Surrogate-model predictions

{"compound": "α-Al2O3", "system": "Cl_O-In_Al complex", "method": "ML-predicted HSE06", "complex binding energy, Cl_O(+1) + In_Al(-2) → Cl_O–In_Al(-1) [eV]": 1.83}
{"compound": "rhombohedral LaAlO3", "system": "Ta_Al substitutional defect immediately neighbouring an extra F atom between lattice sites", "method": "ML-HSE06", "energy gain upon Ta_Al(+1) + F_i(-1) → Ta_Al–F_i(0) [eV]": 0.62}
{"compound": "wurtzite ZnO", "system": "1NN complex of one Si atom in place of a host Zn atom with the Fe interstitial", "method": "surrogate HSE06", "binding energy with pair and constituents neutral [eV]": -0.15}
{"compound": "4H-SiC", "system": "Zn_C substitutional defect in the first coordination shell of P on the Si sublattice", "method": "ML-HSE06", "pair binding energy (P_Si(+1) + Zn_C(-2) → P_Si–Zn_C(-1)) [eV]": 1.85}